Zn<sub>2</sub>CoPb<sub>3</sub>O<sub>6</sub> [P-3m1, trigonal] by ML-HSE → ε<sub>∞</sub> 5.76
cubic PtRb2Cl6 [No. 198] by ML-r²SCAN → optical dielectric constant calculated with r2SCAN 3.24
La7O5F11 [C2] by ML-r²SCAN → optical dielectric constant calculated with r2SCAN 3.15
barium thiocyanate (Ba(SCN)<sub>2</sub>) [C2/c, monoclinic] by ML-r²SCAN → optical dielectric constant calculated with r2SCAN 3.10
Li3WO5 [I4/m] by ML-r²SCAN → optical dielectric constant calculated with r2SCAN 3.18
SrReN<sub>3</sub> [P1, triclinic] by ML-r²SCAN → optical dielectric constant calculated with r2SCAN 6.29
Li<sub>4</sub>NiGeO<sub>6</sub> [C2, monoclinic] by ML-HSE → ε<sub>∞</sub> 4.64
LaInPO [R-3m, rhombohedral] by ML-r²SCANh → ε<sub>∞</sub> 7.50